ML-r²SCAN gives Ti6PdPb (space group Pmna) a formation energy of -0.20 eV per atom. ML-HSE06+SOC predicts that the Zn0.875Cd0.125Se/AlAs0.6875Sb0.3125 heterojunction grown on AlP(001) (remark: this method failed a lab check) has a hole barrier from the first layer into the second of -1.09 eV. ML-HSE06+SOC predicts that the In0.625Ga0.375As/In0.25Al0.75As0.875Sb0.125 heterojunction grown on In0.625Al0.375As(001) (remark: this method failed a lab check) has an electron barrier from the first layer into the second of 0.91 eV. ML-r2SCAN, quasi-harmonic to first order gives orthorhombic SrY5FeGe7 (space group Imma) a mean linear thermal expansion at 300 K by r2SCAN of 12.8 10⁻⁶/K.